At the ML-r²SCAN level, Ge3Pt in No. 59 shows an optical absorption per unit volume of a small spherical particle in water between 400 and 700 nm of 9.3 μm²/μm³.